crystal & space group & theory & phonon-limited resistivity at 300 K [μΩ cm] \\
\hline
LiFe8 & #139 & ML-GGA-PBEsol & 15 \\
GaPtY2 & #160 & ML-GGA-PBEsol & 75 \\
BaPb3 & Pm-3m & ML-PBEsol+SOC & 46 \\
Pb2Ir2Sr2S3O3 & #36 & ML-r2SCAN meta-GGA & 72 \\
CaLaMg4Ir2 & Amm2 & ML-r2SCAN meta-GGA & 41 \\
ZrB3 & C2/m & ML-r2SCAN meta-GGA & 14 \\
Al8Ge & #139 & ML-r2SCAN meta-GGA & 5 \\
Ni2SrP4 & #71 & ML-r2SCAN meta-GGA & 24 \\
BePd2 & #12 & ML-r2SCAN meta-GGA & 5 \\
ordered Zr0.2Ti0.8Be & #123 & ML-r2SCAN meta-GGA & 33 \\
ZnTiZr9N5 & #160 & ML-PBEsol+SOC & 86 \\
BaTaFe4O8 & P4/mmm & ML-r2SCAN meta-GGA & 83 \\
Nb2S & #12 & ML-r2SCAN meta-GGA & 106 \\
WZrC2 & #166 & ML-r2SCAN meta-GGA & 41 \\
Ga2Sc & #63 & ML-r2SCAN meta-GGA & 23 \\
FeMo2W8 & #12 & ML-r2SCAN meta-GGA & 21 \\